Surrogate-model predictions

alpha-Al2O3 in R-3c, F on O's site next to interstitial vanadium (V, which isn't a vacancy) | ML-estimated HSE | pairing energy for neutral pair from neutral constituents (energy released on pairing): 2.12 eV
3C-carborundum, Nb_C–Be_i complex | surrogate HSE | pairing energy for Nb_C⁺ + Be_i²⁺ -> (Nb_C–Be_i)³⁺ (energy released on pairing): -0.37 eV
cassiterite (tin(IV) oxide), As_Sn–Cl_i complex | ML-HSE | pairing energy for neutral pair from neutral constituents (energy released on pairing): 1.43 eV
α-quartz silicon(IV) oxide in P3_221, P_Si–S_O complex | ML-predicted HSE | pairing energy for P_Si⁺ + S_O⁺ -> (P_Si–S_O)²⁺ (energy released on pairing): -1.28 eV
HfSiO4 in I41/amd, In on Hf's site next to Zr on Si's site | ML-HSE | pairing energy for In_Hf⁻ + Zr_Si⁰ -> (In_Hf–Zr_Si)⁻ (energy released on pairing): 0.14 eV
beta-trisilicon tetranitride in P6_3/m, B_Si–Zn_Si complex | surrogate HSE | pairing energy for B_Si⁻ + Zn_Si⁻ -> (B_Si–Zn_Si)²⁻ (energy released on pairing): -0.03 eV
ceria (CeO2) in Fm-3m, Hf on Ce's site next to interstitial H | surrogate HSE | pairing energy for Hf_Ce⁰ + H_i⁰ -> (Hf_Ce–H_i)⁰ (energy released on pairing): 0.32 eV
ZB gallium monoarsenide, Te_As–Li_i complex | ML-estimated HSE | pairing energy for Te_As⁺ + Li_i⁺ -> (Te_As–Li_i)²⁺ (energy released on pairing): -0.34 eV
cubic diamond (carbon), Fe_i–Li_i complex | ML-estimated HSE | pairing energy for Fe_i⁺ + Li_i⁺ -> (Fe_i–Li_i)²⁺ (energy released on pairing): -0.36 eV
hexagonal La2O3 in P-3m1, interstitial H next to interstitial Na | ML-predicted HSE | pairing energy for E_F = E_v + E_g/2 (energy released on pairing): 0.05 eV
m-hafnium(IV) oxide, Hf_O–N_i complex | ML-predicted HSE | pairing energy for Hf_O⁶⁺ + N_i⁺ -> (Hf_O–N_i)⁷⁺ (energy released on pairing): -0.34 eV
h-BN in P63/mmc, Mg on B's site next to interstitial F | ML-estimated HSE | pairing energy for Mg_B⁺ + F_i⁺ -> (Mg_B–F_i)²⁺ (energy released on pairing): 1.29 eV
wurtzite gallium mononitride in P6_3mc, Sn_Ga–Cr_i complex | ML-estimated HSE | pairing energy for Sn_Ga⁺ + Cr_i⁰ + e⁻ -> (Sn_Ga–Cr_i)⁰ (energy released on pairing): 0.16 eV
monoclinic ZrO2 in P21/c, Nb on Zr's site next to Ti on Zr's site | ML-predicted HSE | pairing energy for Nb_Zr⁻ + Ti_Zr⁻ -> (Nb_Zr–Ti_Zr)²⁻ (energy released on pairing): -0.16 eV
monoclinic hafnium zirconate (HfZrO4) in Pc, Fe_Zr–N_O complex, an ordered alloy | estimated HSE | pairing energy for Fe_Zr⁻ + N_O²⁺ -> (Fe_Zr–N_O)⁺ (energy released on pairing): 1.27 eV
cuprite (red copper oxide), Ga_O–Cl_i complex | ML-estimated HSE | pairing energy for neutral pair from neutral constituents (energy released on pairing): 2.45 eV